ML-r²SCAN predicts that AlGeLu2Na3S8 (C2/m) has a volume of 21.3 Å³ per atom. ML-r²SCAN gives MgN2Zr (R-3m) a hole mass (along c) of 0.85 m_e. ML-r²SCAN+rVV10 gives Ag3IS3Se (R3m) an electron mass (in the ab plane) of 0.35 m_e. ML-r²SCAN+rVV10 gives BLaS3 (C2/m) a distance to the next conduction band of 0.36 eV. ML-r²SCAN predicts that CsMgF3 (Pm-3m) has a distance to the next valence band of 0.000 eV. ML-r²SCAN predicts that MgMnPt6 (P-6m2) has a mean sound speed of 2.29 km/s. ML-r²SCAN+U gives AlNa3O8P2 (P21) a mean phonon frequency of 459 cm-1. ML-r²SCAN predicts that InTa3O12 (R3c) has a cohesive energy of 5.96 eV/atom. ML-r²SCAN+rVV10 gives C5H6As2O4 (P-1) a bulk over shear modulus of 1.82. ML-r²SCAN+rVV10 shifted to the HSE06 gap gives AsCsFr2 (P63/mmc) an onset of direct absorption at 10 per μm of 1.42 eV. ML-r²SCAN predicts that Sc3IrH7 (Cmcm) has an interband ε2 (0.75 eV) of 15.3. ML-r²SCAN gives GePt2W (Cmcm) an interband ε2 (3 eV) of 21.0. ML-r²SCAN predicts that Al3NbNi12 (P4/mmm) has a spin polarisation at Fermi level of -68 %. ML-r²SCAN, against HSE06's band edges gives interstitial Cu in CdGa4Sb4Te (R3m) a defect's deepest level, from the nearer band edge of 0.109 eV. ML-r²SCAN gives Fe2HfNZn (P4/mmm) a wavelength (dip in reflectance) of 497 nm. ML-r²SCAN gives Cu7LiSc4 (P4mm) a size of the spin polarisation at Fermi level of 3.5 %.